According to ML-r2SCAN, Zn3V on amorphous Al2O3 with 4.5 O/nm² between them (remark: a learned potential made the glass) has a unrelaxed work of separation of 2.1 J/m². According to ML-r2SCAN, crystalline CaTi on amorphous HfSiO4 with 4.5 O/nm² between them (remark: a learned potential made the glass) has a unrelaxed work of separation of 2.6 J/m². At the ML-r2SCAN level, Rh3Mg on amorphous ZrO2 (remark: a learned potential made the glass) shows a unrelaxed work of separation of 2.5 J/m². According to ML-r2SCAN, Re₃Ta deposited on a-HfSiO₄, interfacial oxygen 7 nm⁻² (remark: a learned potential made the glass) has a unrelaxed work of separation of 1.5 J/m². At the ML-r2SCAN level, WMo deposited on a-Al₂O₃ (remark: a learned potential made the glass) shows a unrelaxed work of separation of 2.3 J/m². According to ML-r2SCAN, Ti₃Ag deposited on a-HfO₂ (remark: a learned potential made the glass) has a unrelaxed work of separation of 3.2 J/m². At the ML-r2SCAN level, crystalline NbTiN₂ deposited on a-HfO₂, interfacial oxygen 2 nm⁻² (remark: a learned potential made the glass) shows a unrelaxed work of separation of 3.5 J/m². According to ML-r2SCAN, AgPt deposited on a-HfSiO₄ (remark: a learned potential made the glass) has a unrelaxed work of separation of 0.5 J/m².